{"compound": "AuAgSb", "space_group": "P4/nmm, no. 129", "method": "ML-r²SCAN", "absorption of a small sphere in water (400 to 700 nm) [μm²/μm³]": 14.1}
{"compound": "Sc2Ge4RuN2", "space_group": "Cm, no. 8", "method": "ML-r²SCAN", "absorption of a small sphere in water (400 to 700 nm) [μm²/μm³]": 11.3}
{"compound": "Zr15Al5Ge8Rh12", "space_group": "P-4m2, no. 115", "method": "ML-r²SCAN", "absorption of a small sphere in water (400 to 700 nm) [μm²/μm³]": 11.1}
{"compound": "Mg2ErS3", "space_group": "P-3m1, no. 164", "method": "ML-r²SCAN", "absorption of a small sphere in water (400 to 700 nm) [μm²/μm³]": 5.99}
{"compound": "AuRh2Ba3", "space_group": "Cmmm, no. 65", "method": "ML-r²SCAN", "absorption of a small sphere in water (400 to 700 nm) [μm²/μm³]": 18.7}
{"compound": "RhMgGe", "space_group": "Pnma, no. 62", "method": "ML-r²SCAN", "absorption of a small sphere in water (400 to 700 nm) [μm²/μm³]": 19.3}
{"compound": "Sr2N3AgGe4", "space_group": "P-4m2", "method": "ML-r²SCAN", "absorption of a small sphere in water (400 to 700 nm) [μm²/μm³]": 19.5}
{"compound": "Ni3Ho2B6", "space_group": "Cmmm, no. 65", "method": "ML-r²SCAN", "absorption of a small sphere in water (400 to 700 nm) [μm²/μm³]": 19.5}
{"compound": "Pt2Ir", "space_group": "P-3m1, no. 164", "method": "ML-r²SCAN", "absorption of a small sphere in water (400 to 700 nm) [μm²/μm³]": 8.98}
{"compound": "CoFeThSi2", "space_group": "I-4m2, no. 119", "method": "ML-r²SCAN", "absorption of a small sphere in water (400 to 700 nm) [μm²/μm³]": 14.6}
{"compound": "Ir5Rh4Pt", "space_group": "P4/mmm, no. 123", "method": "ML-r²SCAN", "absorption of a small sphere in water (400 to 700 nm) [μm²/μm³]": 6.59}
{"compound": "RhCr", "space_group": "Pmma, no. 51", "method": "ML-r²SCAN", "absorption of a small sphere in water (400 to 700 nm) [μm²/μm³]": 10.1}
{"compound": "ordered Hf0.25Zr1.75Th", "space_group": "Cmcm, no. 63", "method": "ML-r²SCAN", "absorption of a small sphere in water (400 to 700 nm) [μm²/μm³]": 12.7}
{"compound": "PtCoZrMg", "space_group": "F-43m, no. 216", "method": "ML-r²SCAN", "absorption of a small sphere in water (400 to 700 nm) [μm²/μm³]": 12.7}
{"compound": "Nb9V3In4Sn2C6", "space_group": "Cmmm", "method": "ML-r²SCAN", "absorption of a small sphere in water (400 to 700 nm) [μm²/μm³]": 11.9}
{"compound": "Mg4AgIn7", "space_group": "C2/m", "method": "ML-r²SCAN", "absorption of a small sphere in water (400 to 700 nm) [μm²/μm³]": 5.17}